Estimates for ideal, clean interfaces

ML-estimated r2SCAN+rVV10 predicts that a film of LaNi2 (111) [Fd-3m] on V5Si3 (101) [I4/mcm] has a separation work of 2.77 J/m2.
ML-estimated r2SCAN+rVV10 gives a film of CuGaSe2 (110) [I-42d] on SrCN2 (01-12) [R-3m] a separation work of 0.91 J/m2.
ML-estimated r2SCAN+rVV10 gives a film of TbMg (100) [Pm-3m] on Sc5Ge3 (10-11) [P63/mcm] a separation work of 2.25 J/m2.
ML-estimated r2SCAN+rVV10 gives Pm-3m ZrRu(111) on R-3m RbSmO2(0001) (remark: this method failed a lab check: work of separation) a separation work of 0.58 J/m2.
ML-estimated r2SCAN+rVV10 gives a film of Bi2O3 (010) [P21/c] on TiO2 (100) [P42/mnm] a separation work of 0.5 J/m2.
ML-estimated r2SCAN+rVV10 gives a film of LaSn3 (110) [Pm-3m] on OsSi (110) [P213] (remark: this method failed a lab check: work of separation) a separation work of 2.72 J/m2.
ML-estimated r2SCAN+rVV10 gives P-6m2 TaN(11-20) on R-3m PtCoO2(01-12) a separation work of 2.9 J/m2.
ML-estimated r2SCAN+rVV10 predicts that a film of NiAs (10-10) [P63/mmc] on CoAl (111) [Pm-3m] has a separation work of 3.31 J/m2.
ML-estimated r2SCAN+rVV10 predicts that P63/mmc NiSb(10-10) on Fm-3m Cs2PbCl6(100) (remark: this method failed a lab check: work of separation) has a separation work of 0.2 J/m2.
ML-estimated r2SCAN+rVV10 gives a film of NbSi2 (10-11) [P6222] on Zn3Mo2O9 (001) [P21/m] (remark: this method failed a lab check: work of separation) a separation work of 1.09 J/m2.
ML-estimated r2SCAN+rVV10 gives a film of KErTe2 (10-11) [R-3m] on BaMg2P2 (10-11) [P-3m1] a separation work of 0.59 J/m2.
ML-estimated r2SCAN+rVV10 gives a film of Co (10-11) [P63/mmc] on Pt2Ge3 (100) [Pnma] a separation work of 3.26 J/m2.